Every entry in this file is a machine-learned estimate of what the listed functional would return, not a calculated or measured result. Some random noise has been added.

ML-predicted DFT (r2SCAN) | ZrO₂(001) (baddeleyite structure) coated with Fe(110), with Cl impurities at 5.6e14 cm⁻² at the boundary (remark: not checked against measurements) | work of separation (relaxed separated slabs minus the joined interface, per unit area, with the impurity on its preferred side) | 0.17 J/m²
In ML-predicted DFT (r2SCAN), the relaxed separation work associated with Pd(111) on BeAl₂O₄(100) (olivine structure) with C at a dose of 8.3e14 cm^-2 between them (remark: not checked against measurements) is 0.7 J/m².
ML-predicted r2SCAN+rVV10 predicts the relaxed separation work (lower of the values for leaving the impurity on the film or on the substrate) for a layer of NiAl(110) on a substrate of NiSi₂(110) (fluorite structure) with 7.8e14 atoms/cm² of C sandwiched between them (remark: this method has passed no lab check, and failed one on pairs that react) to be about 2.5 J/m².
Checked the ML-predicted DFT (r2SCAN) interfacial work of separation for a layer of W(110) on a substrate of B-terminated HfB₂(0001) (aluminium diboride structure) with C at an areal density of 14.1 nm^-2 sandwiched between them (remark: not checked against measurements) and got about 2.1 J/m².
Within the ML-predicted DFT (r2SCAN) approximation, the work of separation after relaxation for Hf-terminated HfB₂(0001) (aluminium diboride structure) coated with Pb(111), with a sheet density of 9.2e14 Mg atoms per cm² at the boundary (remark: not checked against measurements) takes the value 1.3 J/m².
Within the ML-predicted DFT (r2SCAN) approximation, the separation energy per unit area (after relaxation, impurity kept on the side that minimizes the energy) for BaF₂(110) (fluorite structure) covered first with 13.4 N atoms per square nanometre and then with Nb(110) (remark: not checked against measurements) takes the value about 0.70 J/m².
The short answer is that the ML-predicted DFT (r2SCAN) relaxed work of separation (impurity left on the energetically preferred surface) for a layer of Pt(111) on a substrate of Ga₂O₃(100) (β-gallia structure) with 11.4 atoms of C per square nanometre sandwiched between them (remark: not checked against measurements) is about 0.1 J/m².
Property: impurity-modified work of separation; system: Sb(0001) bonded to NiSi(011) (MnP structure) with 1.2e15 atoms/cm² of Si in between (remark: not checked against measurements); ML-predicted DFT (r2SCAN) value: 0.21 J/m².
The ML-predicted r2SCAN+rVV10 result for the impurity-modified work of separation of the Co(0001)/ScPO₄(100) (zircon structure) stack with Mn at 0.14 monolayer coverage between the layers (remark: this method failed a lab check: a work of adhesion's change between two substrates) is 0.7 J/m².
At the ML-predicted r2SCAN+rVV10 level, the impurity-modified work of separation for a film of Sb(0001) on CoSi₂(110) (fluorite structure) with 12.5 atoms of S per square nanometre at the interface (remark: this method has passed no lab check, and failed one on pairs that react) is 0.5 J/m².
Estimated relaxed work of separation for Sb(0001)/Si-terminated W₅Si₃(110) (W5Si3 structure) with a sheet density of 1.0e15 C atoms per cm² between film and substrate (remark: this method has passed no lab check, and failed one on pairs that react) (ML-predicted r2SCAN+rVV10): 0.4 J/m².
ML-predicted DFT (r2SCAN) relaxed separation work (lower of the values for leaving the impurity on the film or on the substrate) for the Au(111)/Ti-terminated TiB₂(0001) (aluminium diboride structure) stack with 7.2 atoms/nm² of Mg between the layers (remark: not checked against measurements): 2.93 J/m².
The value we adopt for the ML-predicted DFT (r2SCAN) interfacial work of separation of CuPd(110) on Mo₂N(001) (anti-anatase structure) with 4.2 B atoms per square nanometre between them (remark: not checked against measurements) is 2.41 J/m².
Based on ML-predicted r2SCAN+rVV10, the relaxed film-substrate work of separation for the Au(111)/WO₃(001) (monoclinic tungsten trioxide structure) boundary decorated with 2.8 atoms of H per square nanometre (remark: this method failed a lab check: a work of adhesion's change between two substrates) is estimated at about 0.41 J/m².
System: an overlayer of Ir(111) on Ti-terminated Ti₂AlN(0001) (211 MAX structure) with 13.1 O atoms per square nanometre at the buried interface (remark: this method has passed no lab check, and failed one on pairs that react); functional: ML-predicted r2SCAN+rVV10; work of adhesion (energy per area to part the interface into relaxed surfaces, leaving the impurity where the energy is lower): 0.5 J/m².
Using ML-predicted DFT (r2SCAN), we find that the relaxed separation work for ReO₃(110) (rhenium trioxide structure) coated with Ir(001), with an amount of Zr equivalent to 0.19 ML at the boundary (remark: not checked against measurements) is about 1.5 J/m².
